# Output of a DFT surrogate for real and hypothetical materials (not first-principles results)

Q: What does ML-r²SCAN+rVV10 give for a-(SiO2)0.689(In2O3)0.096(ZrO2)0.181(Al2O3)0.034 (remark: a learned potential made the glass)?
A: The formation energy relative to the pure elements is -2.9 eV/atom.

Task: estimate the ML-r2SCAN meta-GGA result for largely disordered Au3Al on ZrO2 (remark: a learned potential made the glass).
Answer: work of separation W_sep without relaxation 1.7 J/m²

Q: What does ML-r²SCAN+rVV10 give for Sr2Ga6O11 (strontium gallium oxide) (P2/c) (remark: without LO-TO splitting)?
A: The top zone-centre optical mode is 821 cm⁻¹.

Q: What does ML-r²SCAN+rVV10 give for a-(Ta2O5)0.739(SiO2)0.261 (remark: a learned potential made the glass)?
A: The E is 87 GPa.

Task: estimate the ML-PBE0 result for Na3Mg8Sc(PO4)8 (P3).
Answer: estimated bandgap energy 7.3 eV

Task: estimate the ML-r2SCAN meta-GGA result for amorphous Ti61Si39 oxide (remark: a learned potential made the glass).
Answer: energy of formation (E_form) -2.9 eV/atom

Q: What does ML-HSE06 hybrid DFT give for FeMoF6 (iron molybdenum fluoride) (P42/mmc)?
A: The ε_inf is 2.6.

Task: estimate the ML-r2SCAN meta-GGA result for the (11-20) surface of La2ZnMg2 (R-3m).
Answer: electron work function 3.3 eV

Task: estimate the ML-r²SCAN with HSE06 band edges result for Ni3Sb on top of GaN (0001) (remark: this method failed a lab check).
Answer: n-type barrier height 0.8 eV

Q: What does ML-r2SCAN meta-GGA give for BaFeAlGe2 (barium iron aluminum germanide) (I-4m2)?
A: The estimated bandgap energy is 0.0 eV.

Q: What does ML-OFR2 give for V13Re2Tc8GeRh (P4/mmm)?
A: The estimated bandgap energy is 0.0 eV.

Q: What does ML-r²SCAN+rVV10 with HSE06 band edges give for Be2C (111)/Pd3P2S8 (0001)?
A: The band offset VBM(Be2C) − VBM(Pd3P2S8) is 1.9 eV.

Task: estimate the ML-r2SCAN meta-GGA result for intermetallic FeCoMgIr (Pmmm).
Answer: rigidity modulus 82 GPa

Q: What does ML-r²SCAN+U+rVV10 give for VCr2Mo3O9 (Cm)?
A: The rigidity modulus is 78 GPa.

Task: estimate the ML-r2SCAN meta-GGA result for the (104) surface of Eu5Th5Si6Ge4O35 (P-1).
Answer: ionization energy 2.8 eV

Task: estimate the ML-r²SCAN+rVV10 with HSE06 band edges result for Cu2MgSiS4 (010)/Rb2SnCl6 (111).
Answer: band offset VBM(Cu2MgSiS4) − VBM(Rb2SnCl6) 2.5 eV

Q: What does ML-HSE06 on a learned potential's paths give for vacancy-mediated O self-diffusion in Bi2ZnO4 (bismuth zinc oxide) (P4/ncc) (ion charge: -2, path: the easiest)?
A: The barrier height for migration is 0.5 eV.

Q: What does ML-r2SCAN meta-GGA give for a neutral vacant N site in Ca2LaSiN (P4/mmm) (in the nitrogen-rich limit)?
A: The formation enthalpy is 3.4 eV.

Q: What does ML-r²SCAN+rVV10 give for Mg2CdZnSe4 (magnesium cadmium zinc selenide) (I-42m) (remark: without LO-TO splitting)?
A: The top zone-centre optical mode is 294 cm⁻¹.

Q: What does ML-r²SCAN+rVV10 with HSE06 band edges give for P4/nmm Bi2OS2(001) on Fm-3m Na2Se(111)?
A: The band offset VBM(Bi2OS2) − VBM(Na2Se) is -0.2 eV.

Task: estimate the ML-r²SCAN+rVV10 with HSE06 band edges result for a vacant Te site in Ba4In2Te2S5 (P4/mbm) (remark: further charges may be stable).
Answer: (0/-) level relative to the valence band maximum 2.2 eV

Task: estimate the ML-r²SCAN+rVV10 result for I4/mcm Ta2B(001) on F-43m GaP(111)A, fit 3 (remark: this method failed a lab check).
Answer: interface separation energy 3.5 J/m²

Q: What does ML-r2SCAN meta-GGA give for CaGe2 on top of Cd2SeTe (110)?
A: The energy per unit interface area is -1.0 J/m².

Q: What does ML-PBEsol with spin–orbit coupling give for intermetallic FeRh5Al4 (P4/mmm)?
A: The ρ(300 K) is 11 μΩ-cm.